ordered TlIn₀.₅Ga₀.₅Te₂ [R3̄m] by ML-r2SCAN meta-GGA -> estimated band gap 0.00 eV
LiZr₈MnPt₁₀ [P2] by ML-r2SCAN meta-GGA -> estimated band gap 0.00 eV
HfInB [P6̄m2] by ML-r2SCAN meta-GGA -> estimated band gap 0.00 eV
Rh₇Ir₅ [Cmmm] by ML-r2SCAN meta-GGA -> estimated band gap 0.00 eV